Calculated results with some random noise added

approximate HSE06 gives the N_C-S_C complex in cubic diamond (C) a binding energy, neutral complex from neutral partners of 2.77 eV.